Estimated by a model fitted to DFT

Crystal	Theory	Remark	Work of separation [J/m²]
Nb₃Si₂(100) on Mo(110)	estimated r²SCAN+rVV10	-	4.31
TiB₂(101̄2) on YCu₅(101̄0)	estimated r²SCAN+rVV10	-	3.19
P63/mmc Ti2InN(0001) on Pnma PbBr2(100)	estimated r²SCAN+rVV10	this method failed a lab check: work of separation	2.02
ScPt₃(111) on TiAl₃(112)	estimated r²SCAN+rVV10	-	4.39
Ho(0001) on SrS(100)	estimated r²SCAN+rVV10	this method failed a lab check: work of separation	0.97
Al(001) on ZnO(10−10) (wurtzite structure)	estimated r²SCAN+rVV10	this method failed a lab check: a work of adhesion's change between two substrates	1.77
Cu₂SnTe₃(101) on AlP(111)A	estimated r²SCAN+rVV10	this method failed a lab check: work of separation	1.18
NbGa₃(001) on WC(112̄0)	estimated r²SCAN+rVV10	-	3.74
I4/mcm SrS2(112) on I-42m Cu2ZnSiTe4(110)	estimated r²SCAN+rVV10	-	0.89
CoPt(101) on SrMg₂Sb₂(101̄1)	estimated r²SCAN+rVV10	this method failed a lab check: work of separation	1.62
PtSi(210) (MnP structure)–TiN(001) interface	estimated r²SCAN+rVV10	this method has passed no lab check, and failed one on pairs that react	1.62
MgWO₄(010) on SrWO₄(101)	estimated r²SCAN+rVV10	-	0.66
YIr₂(110) on Si(110)	estimated r²SCAN+rVV10	this method failed a lab check: work of separation	4.33
Cu(110) on RbPrSe₂(101̄4)	estimated r²SCAN+rVV10	this method failed a lab check: work of separation	1.03
Pd(110) on Ru(101̄1)	estimated r²SCAN+rVV10	-	4.2
Cu(111) on PtGeSe(010)	estimated r²SCAN+rVV10	this method failed a lab check: work of separation	1.71
Fm-3m ScS(100) on Fm-3m VN(100)	estimated r²SCAN+rVV10	-	1.25
V₅Si₃(100) on InSb(110)	estimated r²SCAN+rVV10	this method failed a lab check: work of separation	2.51
Ti₂GaN(101̄1) on Cr₃Si(100)	estimated r²SCAN+rVV10	-	3.32
Na₂O(111) (antifluorite structure)–CoAl(110) interface	estimated r²SCAN+rVV10	this method failed a lab check: a work of adhesion's change between two substrates	0.6
V₃Sb(111) on α-W(110)	estimated r²SCAN+rVV10	-	4.68
Pm-3m MgAu(111) on P63/mmc Tl(0001)	estimated r²SCAN+rVV10	-	1.32
WN(101̄2) on Cu₃TaSe₄(100)	estimated r²SCAN+rVV10	this method failed a lab check: work of separation	1.6
Ti₂N(110) on Na₂Te(111)	estimated r²SCAN+rVV10	this method failed a lab check: work of separation	0.91
CuS₂(110) on BaNbO₃(110)	estimated r²SCAN+rVV10	-	1.98
ZrTe₂(0001) on V₃Sb(111)	estimated r²SCAN+rVV10	-	1.99
NbAu₂(101̄1) on Pt(111)	estimated r²SCAN+rVV10	-	4.1
Cmcm ScSi(001) on Pm-3m VIr3(100)	estimated r²SCAN+rVV10	-	4.43
Pt₂Si(100) on α-W(100)	estimated r²SCAN+rVV10	-	4.39
Ti-terminated Ti₃SiC₂(0001) (312 MAX structure)–Ba(110) interface	estimated r²SCAN+rVV10	this method has passed no lab check, and failed one on pairs that react	1.69
HoMg(110) on AlGaN₂(010) [wurtzite (10-10)]	estimated r²SCAN+rVV10	this method failed a lab check: work of separation	2.77
Nb₃Ge(111) on MoGe₂(001)	estimated r²SCAN+rVV10	-	4.26